Surrogate-model predictions

## β-trisilicon tetranitride (P6_3/m), Hf dopant on a Si site neighboring a Ga dopant on a Si site
ML-predicted DFT-HSE06 results
binding energy (positive if they attract) (Fermi level at the conduction band's bottom): -0.88 eV

## 4H-carborundum, interstitial Na atom neighboring an interstitial H atom
ML-predicted DFT-HSE06 results
binding energy (positive if they attract) (H_i(+1) + Na_i(+1) → H_i–Na_i(+2)): -0.08 eV

## baddeleyite (zirconium(IV) oxide), O antisite on the Zr site neighboring a C dopant on an O site
ML-estimated DFT-HSE06 results
remark: shallow levels aren't counted
transition level above valence band (+6/+4): 1.52 eV

## monoclinic hafnium(IV) oxide (P2_1/c), interstitial Fe atom neighboring an interstitial Cr atom
ML-predicted DFT-HSE06 results
remark: shallow levels aren't counted
transition level above valence band (+5/+4): 1.53 eV

## diamond (carbon), interstitial Co atom neighboring a substitutional Ga impurity
estimated DFT-HSE06 results
binding energy (positive if they attract) (between neutral defects): 4.58 eV

## zinc blende SiGe, Se dopant on a Si site neighboring a Pd dopant on a Ge site, modeled as an ordered alloy
ML-DFT-HSE06 results
binding energy (positive if they attract) (Pd_Ge(-1) + Se_Si(+1) → Pd_Ge–Se_Si(0)): 1.53 eV

## diamond-cubic Ge (Fd-3m), O on Ge's site next to interstitial Cr
ML-predicted DFT-HSE06 results
binding energy (positive if they attract) (O_Ge(0) + Cr_i(+1) → O_Ge–Cr_i(+1)): 1.6 eV

## ceria (ceric oxide) (Fm-3m), vacancy on the Ce sublattice neighboring a Cl dopant on an O site
ML-DFT-HSE06 results
remark: shallow levels aren't counted
transition level above valence band (-1/-3): 1.69 eV

## bixbyite scandium sesquioxide, Mn(i) migration, neutral charge state
ML-DFT-r2SCAN results
migration barrier: 0.91 eV

## LaAlO3 (R-3c), Mo migration by the interstitial mechanism, rhombohedral, charge +2
ML-predicted DFT-HSE06 results
migration barrier: 1.66 eV

## cubic boron monoarsenide (F-43m), Ti dopant on a B site neighboring a C dopant on an As site
estimated DFT-HSE06 results
binding energy (positive if they attract) (Fermi level at the valence band's top): 1.19 eV

## monoclinic hafnium zirconate (Pc), interstitial O neighboring a Ba dopant on a Hf site, modeled as an ordered alloy
surrogate DFT-HSE06 results
binding energy (positive if they attract) (Fermi level at the host's own trapped hole's level): 0.94 eV

## monoclinic gallium sesquioxide, interstitial H atom neighboring a Cd dopant on a Ga site
ML-estimated DFT-HSE06 results
binding energy (positive if they attract) (Cd_Ga(-1) + H_i(+1) → Cd_Ga–H_i(0)): 0.69 eV

## sapphire (aluminum(III) oxide), interstitial Cl atom neighboring a Te dopant on an O site
ML-estimated DFT-HSE06 results
remark: shallow levels aren't counted
transition level above valence band (+3/+2): 1.41 eV

## indium monophosphide, Re dopant on an In site neighboring a Fe dopant on an In site
ML-DFT-HSE06 results
binding energy (positive if they attract) (Fermi level at the conduction band's bottom): 0.09 eV

## wurtzite beryllium monoxide, N(i) migration, 3+ charge state
ML-DFT-r2SCAN results
migration barrier: 2.31 eV

## magnesium monoxide, interstitial Ni atom neighboring a vacancy on the O sublattice
estimated DFT-HSE06 results
remark: shallow levels aren't counted
transition level below conduction band (+2/+1): 3.7 eV

## α-quartz germanium(IV) oxide (P3_121), I dopant on an O site neighboring an Al dopant on a Ge site
ML-estimated DFT-HSE06 results
binding energy (positive if they attract) (Al_Ge(-1) + I_O(+1) → Al_Ge–I_O(0)): 1.47 eV

## aluminium nitride, Mg dopant on an Al site neighboring a K dopant on an Al site
ML-predicted DFT-HSE06 results
remark: shallow levels aren't counted
transition level above valence band (0/-1): 1.09 eV

## fluorite calcium difluoride, vacancy on the Ca sublattice neighboring an As dopant on a F site
ML-DFT-HSE06 results
remark: shallow levels aren't counted
transition level above valence band (+3/+2): 2.02 eV

## bixbyite In2O3 (Ia-3), Nb on In's site next to interstitial O
estimated DFT-HSE06 results
remark: shallow levels aren't counted
transition level above valence band (+2/0): 1.63 eV

## gallium mononitride, interstitial Li atom neighboring a C dopant on a Ga site
ML-estimated DFT-HSE06 results
remark: shallow levels aren't counted
transition level below conduction band (+1/0): 0.3 eV

## CdTe (F-43m), N migration by the interstitial mechanism, zinc-blende, charge -1
surrogate DFT-HSE06 results
migration barrier: 1.04 eV

## gallium monoarsenide, O(i) migration, neutral charge state
surrogate DFT-r2SCAN results
migration barrier: 1.82 eV